Surrogate-model predictions

monoclinic hafnium oxide, F substituting for O adjacent to Nb substituting for Hf | estimated HSE06 | binding energy (positive if they attract) (Fermi level at mid-gap): -0.31 eV
α-Al2O3 (R-3c), Cl on O's site next to W on Al's site | surrogate HSE06 (remark: shallow levels aren't counted) | transition level below conduction band (+1/0): 2.28 eV
zinc-blende InP (F-43m), B on In's site next to Be on In's site | ML-estimated HSE06 | binding energy (positive if they attract) (Fermi level at the valence band's top): -0.03 eV
SiC (P63mc), Li migration by the vacancy mechanism, 4H, on C's site, paired with a vacancy of C, charge -3 | ML-estimated r2SCAN | migration barrier: 3.91 eV
diamond (carbon), substitutional B dopant adjacent to a substitutional In dopant | estimated HSE06 | binding energy (positive if they attract) (between neutral defects): 2.79 eV
silicon, substitutional Pd dopant adjacent to a substitutional Sn dopant | ML-HSE06 | binding energy (positive if they attract) (Pd_Si(+1) + Sn_Si(0) → Pd_Si–Sn_Si(+1)): 0.24 eV
CuAu-type In$_{0.5}$Ga$_{0.5}$As, Li at an interstitial site adjacent to vanadium at an interstitial site, ordered mixed crystal | ML-HSE06 | binding energy (positive if they attract) (Li_i(+1) + vanadium_i(+2) → Li_i–vanadium_i(+3)): -0.42 eV
monoclinic zirconia, Fe substituting for Zr adjacent to Ga substituting for Zr | estimated HSE06 (remark: shallow levels aren't counted) | transition level above valence band (+1/0): 0.8 eV
rock salt titanium carbide, Ti-vacancy-assisted migration of Ti-site Y | estimated r2SCAN | migration barrier: 5.01 eV
zinc selenide, Ca substituting for Zn adjacent to N at an interstitial site | ML-estimated HSE06 (remark: shallow levels aren't counted) | transition level below conduction band (0/-1): 1.35 eV
wurtzite GaN (P63mc), K on Ga's site next to Li on Ga's site | ML-estimated HSE06 | binding energy (positive if they attract) (K_Ga(0) + Li_Ga(0) → K_Ga–Li_Ga(0)): 2.37 eV
HfSiO4 (I41/amd), I on O's site next to Mo on Hf's site | estimated HSE06 (remark: shallow levels aren't counted) | transition level below conduction band (-2/-3): 0.7 eV
wurtzite BeO (P63mc), C on O's site next to interstitial Fe | surrogate HSE06 | binding energy (positive if they attract) (C_O(+2) + Fe_i(+2) → C_O–Fe_i(+4)): -0.56 eV
β-Ga2O3 (C2/m), Mo on Ga's site next to interstitial O | ML-predicted HSE06 (remark: shallow levels aren't counted) | transition level above valence band (0/-1): 3.08 eV
h-boron nitride, N-on-B antisite defect adjacent to Zn substituting for B | ML-HSE06 | binding energy (positive if they attract) (between neutral defects): 2.41 eV
beta-silicon nitride, Be substituting for Si adjacent to Cr at an interstitial site | ML-estimated HSE06 | binding energy (positive if they attract) (Fermi level at the conduction band's bottom): -0.37 eV